Surrogate-model predictions

- monoclinic hafnium oxide, Ta–Na defect pair (Ta_Hf–Na_Hf): surrogate HSE06 binding energy (positive if they attract) (Na_Hf(+1) + Ta_Hf(+1) → Na_Hf–Ta_Hf(+2)) -0.12 eV
- InGaZnO4 (IGZO) (space group P2/m, no. 10), Ba–Al defect pair (Ba_Zn–Al_In), an ordered alloy: estimated HSE06 (remark: shallow levels aren't counted) transition level above valence band (+2/+1) 0.2 eV
- 2H-tungsten disulfide, Cu–vacancy defect pair (Cu_i–Vac_W): surrogate HSE06 (remark: shallow levels aren't counted) transition level above valence band (-2/-3) 1.5 eV
- HfZrO4 (HZO) (space group Pc, no. 7), H–Ti defect pair (H_i–Ti_Zr), an ordered alloy: ML-predicted HSE06 binding energy (positive if they attract) (Fermi level at mid-gap) 0.17 eV
- hexagonal boron nitride, Zr–Si defect pair (Zr_B–Si_N): estimated HSE06 binding energy (positive if they attract) (Fermi level at the valence band's top) 0.6 eV
- wurtzite GaN (space group P63mc), In on Ga's site next to P on Ga's site: ML-predicted HSE06 binding energy (positive if they attract) (In_Ga(0) + P_Ga(0) → In_Ga–P_Ga(0)) 0.26 eV
- α-quartz germanium dioxide, Cu–Fe defect pair (Cu_i–Fe_Ge): ML-predicted HSE06 binding energy (positive if they attract) (Fe_Ge(0) + Cu_i(+2) → Fe_Ge–Cu_i(+2)) 0.53 eV
- α-alumina (space group R-3c, no. 167), Ni–La defect pair (Ni_Al–La_Al): surrogate HSE06 binding energy (positive if they attract) (Fermi level at the valence band's top) -0.1 eV
- molybdenite (molybdenum disulfide) (space group P6_3/mmc, no. 194), Mn–Cl defect pair (Mn_i–Cl_S): estimated HSE06 (remark: shallow levels aren't counted) transition level above valence band (+1/0) 1.05 eV
- zinc-blende silicon carbide, vacancy–Cl defect pair (Vac_Si–Cl_C): ML-estimated HSE06 binding energy (positive if they attract) (Cl_C(+3) + v_Si(-1) → Cl_C–v_Si(+2)) 4.39 eV
- diamond-cubic germanium (space group Fd-3m, no. 227), O–Cr defect pair (O_i–Cr_i): ML-predicted HSE06 binding energy (positive if they attract) (Cr_i(+2) + O_i(0) → Cr_i–O_i(+2)) 0.59 eV
- zinc-blende ZnSe (space group F-43m), interstitial Cu next to interstitial H: estimated HSE06 (remark: shallow levels aren't counted) transition level above valence band (+2/0) 1.1 eV